KZn4(PO4)3 (Pccn)
functional: ML-DFT-r2SCAN
predicted Eg^dir: 4.29 eV

orthorhombic V₂InBaN₅ (Pnma, #62)
functional: ML-DFT-r2SCAN
predicted Eg^dir: 1.63 eV

monoclinic Cd₃O₂S (Cc, #9)
functional: ML-DFT-HSE06
predicted Eg^dir: 1.10 eV

cubic La₃AsS₃ (P2₁3, #198)
functional: ML-DFT-r2SCAN
predicted Eg^dir: 1.42 eV

monoclinic Ti₄As₂O₉ (Cc, #9)
functional: ML-r2SCAN+U
predicted Eg^dir: 1.54 eV

monoclinic Pb₃Al₂O₆ (C2/m, #12)
functional: ML-r2SCAN+rVV10
predicted Eg^dir: 2.73 eV

triclinic SrSe₂O₇ (P-1, #2)
functional: ML-DFT-r2SCAN
predicted Eg^dir: 4.21 eV

cubic MgLi₂Cl₄ (Fd-3m, #227)
functional: ML-r2SCAN+rVV10
predicted Eg^dir: 6.30 eV

orthorhombic bismuth selenobromide (BiSeBr) (Pmmn, #59)
functional: ML-DFT-HSE06
predicted Eg^dir: 1.82 eV

triclinic GaPb₂HP₄O₁₄ (P-1, #2)
functional: ML-DFT-HSE06
predicted Eg^dir: 6.05 eV

monoclinic Sr₆Ga₂O₈CsH₂F (C2, #5)
functional: ML-DFT-r2SCAN
predicted Eg^dir: 4.53 eV

trigonal Sc₂Na₂Cs₃FrH₁₂ (P-3m1, #164)
functional: ML-DFT-HSE06
predicted Eg^dir: 3.54 eV

orthorhombic MnBaO₂F (Cmcm, #63)
functional: ML-DFT-HSE06
predicted Eg^dir: 4.35 eV

TiSeCl2 (I4/mmm)
functional: ML-r2SCAN+rVV10
predicted Eg^dir: 0.55 eV

orthorhombic Cu₂In₂AcCaRbF₁₆ (P2₁2₁2₁, #19)
functional: ML-DFT-HSE06
predicted Eg^dir: 5.15 eV

monoclinic Sr₂O₃ (P2₁/c, #14)
functional: ML-DFT-PBEsol
predicted Eg^dir: 3.01 eV

K16SrZn8Ge7Cl48 (P-1)
functional: ML-r2SCAN+U+rVV10
predicted Eg^dir: 3.61 eV

tetragonal NpAcKN₄ (I4mm, #107)
functional: ML-DFT-r2SCAN
predicted Eg^dir: 0.54 eV

MgBr2 (P42/nmc)
functional: ML-r2SCAN+rVV10
predicted Eg^dir: 4.83 eV

C8H6BrNAu2 (P21)
functional: ML-r2SCAN+rVV10
predicted Eg^dir: 2.34 eV

monoclinic U₂CdRb₂S₆ (C2/m, #12)
functional: ML-DFT-HSE06
predicted Eg^dir: 2.19 eV

tetragonal Al₃Ba₂O₆ (P42₁2, #90)
functional: ML-DFT-HSE06
predicted Eg^dir: 1.74 eV

monoclinic Ca₄TmO₁₀Ga₃ (Cm, #8)
functional: ML-DFT-HSE06
remark: 4f levels left out
predicted Eg^dir: 4.94 eV

orthorhombic Ba₄N₂Po (Cmcm, #63)
functional: ML-DFT-r2SCAN
predicted Eg^dir: 0.62 eV